Estimated by a model fitted to DFT

| Compound | Functional | Remark | Result |
|---|---|---|---|
| cubic C(110) covered by HfRu(110) | ML-r²SCAN+rVV10 | this method failed a lab check: work of separation | separation work 4.9 J/m^2 |
| FePd(001) covered by ScPt(110) | ML-r²SCAN+rVV10 | - | separation work 3.51 J/m^2 |
| Fd-3m LaMg2(111) on Fd-3m LiGa(100) | ML-r²SCAN+rVV10 | - | separation work 1.74 J/m^2 |
| Fm-3m PrH2(111) on P-6m2 WC(10-11) | ML-r²SCAN+rVV10 | - | separation work 2.77 J/m^2 |
| RuSb2(010) covered by Er(0001) | ML-r²SCAN+rVV10 | this method failed a lab check: work of separation | separation work 2.83 J/m^2 |
| Ta3AlC2(0001) covered by W2C(010) | ML-r²SCAN+rVV10 | - | separation work 5.66 J/m^2 |
| Fm-3m Mg2Ge(110) on P21/c As2Se3(010) | ML-r²SCAN+rVV10 | - | separation work 0.79 J/m^2 |
| BeSe(100) covered by Ca(110) | ML-r²SCAN+rVV10 | this method failed a lab check: work of separation | separation work 1.4 J/m^2 |
| CaZrO3(010) covered by W2B(001) | ML-r²SCAN+rVV10 | this method failed a lab check: work of separation | separation work 3.17 J/m^2 |
| BaCu2O2(001) covered by LiH(100) | ML-r²SCAN+rVV10 | - | separation work 0.91 J/m^2 |
| I4/mcm Ir3Si(001) on P21/m ZrSe3(001) | ML-r²SCAN+rVV10 | this method failed a lab check: work of separation | separation work 1.66 J/m^2 |
| ZrB12(111) covered by Pd13Te3(111) | ML-r²SCAN+rVV10 | - | separation work 3.53 J/m^2 |
| hexagonal MoTe2(0001) covered by ZnCr2O4(111) | ML-r²SCAN+rVV10 | - | separation work 0.37 J/m^2 |
| CaHCl(001) covered by TiTe2(0001) | ML-r²SCAN+rVV10 | this method failed a lab check: work of separation | separation work 0.19 J/m^2 |
| Sc(0001) on NaTaO3(010) (orthorhombic perovskite structure) | ML-r²SCAN+rVV10 | this method failed a lab check: a work of adhesion's change between two substrates | ideal work of separation (W_sep) 1.32 J/m^2 |
| P4/mmm BaNb7O9(001) on P63/mmc MnSb(10-10) | ML-r²SCAN+rVV10 | - | separation work 0.73 J/m^2 |
| CaSO4(100) covered by GeSe(100) | ML-r²SCAN+rVV10 | - | separation work 0.25 J/m^2 |
| hexagonal BN(0001) covered by TiB2(10-11) | ML-r²SCAN+rVV10 | this method failed a lab check: work of separation | separation work 0.38 J/m^2 |
| ZrSi(001) covered by NbAs(001) | ML-r²SCAN+rVV10 | - | separation work 3.71 J/m^2 |
| Te(10-10) covered by SnSe(010) (Cmcm) | ML-r²SCAN+rVV10 | - | separation work 0.36 J/m^2 |
| CdTe(110) covered by ScAs(100) | ML-r²SCAN+rVV10 | this method failed a lab check: work of separation | separation work 0.39 J/m^2 |
| tetragonal YSi2(103) covered by CuMnAs(100) | ML-r²SCAN+rVV10 | - | separation work 2 J/m^2 |
| Lu(10-11) covered by Ti3Se4(10-10) | ML-r²SCAN+rVV10 | - | separation work 2.23 J/m^2 |
| ZrB2(0001) covered by NbGe2(0001) | ML-r²SCAN+rVV10 | - | separation work 4.42 J/m^2 |
| Mo(110) covered by ThN(100) | ML-r²SCAN+rVV10 | - | separation work 2.8 J/m^2 |
| Fm-3m Au(100) on I4/mcm CoSn2(101) | ML-r²SCAN+rVV10 | - | separation work 2.04 J/m^2 |
| Ar(110) covered by Nd2O2Te(103) | ML-r²SCAN+rVV10 | - | separation work 0.13 J/m^2 |
| Y5Si3(10-10) covered by Y5Ge3(10-10) | ML-r²SCAN+rVV10 | - | separation work 3.18 J/m^2 |
| PbS(100) covered by SrO(100) | ML-r²SCAN+rVV10 | - | separation work 0.58 J/m^2 |
| YSe(100) covered by Hf2Si(001) | ML-r²SCAN+rVV10 | - | separation work 1.93 J/m^2 |
| Nb3Au(111) covered by CuMnAs(001) | ML-r²SCAN+rVV10 | - | separation work 3.61 J/m^2 |
| PdAs2(111) covered by Mo(111) | ML-r²SCAN+rVV10 | - | separation work 3.83 J/m^2 |